## MoH24C14S4N11 in Pc
ML-r2SCAN+rVV10 results
shear modulus μ: 5.6 GPa

## F-terminated diamond(110) with a RhGe overlayer
ML-r2SCAN with HSE06 band edges results
remark: this method failed a lab check
electron injection barrier: 0.98 eV

## a-As33Ag3Se64
ML-r2SCAN with HSE06's shift results
remark: a learned potential made the glass; this method failed a lab check
estimated Tauc bandgap E_g: 1.42 eV

## Cu2Br3 in R-3c
ML-r2SCAN+rVV10, from the Fermi surface results
mean plasma energy ħω_p: 1.76 eV

## Ba2CaMg in P4/mmm, (001) surface
ML-RPBE results
RPBE ΔE_ads(*H): -0.43 eV

## C13H12Br2N2OZn in P-1, (001) surface, from the bulk band edges
ML-HSE results
valence band maximum below the vacuum level: 6.50 eV

## SbAsO4 (2L)
ML-r2SCAN+rVV10 results
remark: this method failed a lab check
work of separation W_sep: 0.436 J/m2

## orthorhombic Pt4CuSb3 in Cmcm
ML-r2SCAN+rVV10 results
Drude plasma energy ħΩ_p: 4.95 eV